Estimates from a network trained on simulations for real and hypothetical materials (not first-principles results):

Ga0.375Al0.625As–Al0.6875In0.3125P heterointerface, coherently strained to (001)-oriented GaAs; ML-HSE06 + SOC (remark: this method failed a lab check); conduction band discontinuity ΔEc (positive if higher in the second layer) -0.3 eV
glassy SiAsTe (atomic ratio Si:As:Te = 18:30:52); an ML model of a learned potential; mass density (ρ) 4.7 g cm⁻³
BeLa3C3(101) slab (P4/mmm, No. 123); ML-r²SCAN; surface energy 0.9 J/m²
Ce(111) on Zr-ended CaZrO3(010) (orthorhombic perovskite structure); ML-r²SCAN+rVV10 (remark: this method failed a lab check); ideal work of separation (W_sep) 1.8 J/m²
In7AlAs8 (P-42m); ML-r²SCAN and r²SCAN+rVV10; low-frequency dielectric constant 15
PbHfO3–SrTi0.5Sn0.5O3 heterointerface, coherently strained to (001)-oriented KNbO3; an ML model of a dielectric-dependent hybrid + SOC (remark: this method failed a lab check); valence band discontinuity ΔEv (positive if higher in the first layer) 1.1 eV
ordered NbW0.8Mo0.2(111) slab (P4/mmm, No. 123); ML-RPBE; ΔE_ads(CO) at the RPBE level -2.0 eV
glassy Si29.5Ti2.3Ta1.3O66.9; ML-HSE (remark: a learned potential made the glass); estimated E_gap (incl. tail states) 5.5 eV
amorphous Se60La40 oxynitride with 5% N; ML-HSE (remark: a learned potential made the glass); estimated E_gap (incl. tail states) 4.4 eV
BeCs4O3 (P-1, No. 2); ML-r²SCAN; mh* 9 m₀
Tl3Ir on amorphous ZrO2; ML-r²SCAN (remark: a learned potential made the glass); unrelaxed work of separation 0.3 J/m²
Al3CuRu4(0001) slab (P6/mmm, No. 191); ML-BEEF-vdW, on RPBE's structures; CO adsorption energy (BEEF-vdW) -1.8 eV
CdF2(110) deposited on Au3VSe4(110) (P-43m), fit 2; ML-r²SCAN+rVV10 (remark: this method failed a lab check); separation work 0.7 J/m²
Sn3GaBa3 (C2/m, No. 12); ML-r²SCAN; incompressibility 32 GPa
MnTiO3 (R-3m, No. 166); ML-r²SCAN, quasi-harmonic to first order; r²SCAN orientation-averaged coefficient of linear thermal expansion at 300 K 7 ppm/K
glassy SrMgTeSe (atomic ratio Sr:Mg:Te:Se = 61:18:10:11); ML-r²SCAN+rVV10 (remark: a learned potential made the glass); modulus of elasticity 23 GPa